* β-Ga2O3(010)–TaCo2Ga interface: ML-r2SCAN with HSE06 band edges (remark: this method failed a lab check) electron barrier 0.38 eV
* ZnO(000-1)–ZrAg interface: ML-r2SCAN with HSE06 band edges (remark: this method failed a lab check) electron barrier 0.07 eV
* ZnS(110)–Sc3In interface: ML-r2SCAN with HSE06 band edges (remark: this method failed a lab check) electron barrier 0.86 eV
* Ca5Au2 on 3C-SiC(110): ML-r2SCAN with HSE06 band edges (remark: this method failed a lab check) electron barrier 0.73 eV
* GaN(0001)–YRh interface: ML-r2SCAN with HSE06 band edges (remark: this method failed a lab check) electron barrier 0.80 eV
* VNi2 on AlGaN2(000-1): ML-r2SCAN with HSE06 band edges (remark: this method failed a lab check) electron barrier 1.76 eV
* β-Ga2O3(100)–Hf2Ga interface: ML-r2SCAN with HSE06 band edges (remark: this method failed a lab check) electron barrier 0.05 eV
* PdH on c-BN(001): ML-r2SCAN with HSE06 band edges (remark: this method failed a lab check) electron barrier 3.24 eV
* ZnO(000-1)–LaIr2 interface: ML-r2SCAN with HSE06 band edges (remark: this method failed a lab check) electron barrier 0.05 eV
* 3C-SiC(100)–VSb2 interface: ML-r2SCAN with HSE06 band edges (remark: this method failed a lab check) electron barrier 0.36 eV
* AlGaAs2(001)–TaB interface: ML-r2SCAN with HSE06 band edges (remark: this method failed a lab check) electron barrier 0.95 eV
* CdS(0001)–CoSn2 interface: ML-r2SCAN with HSE06 band edges (remark: this method failed a lab check) electron barrier 0.18 eV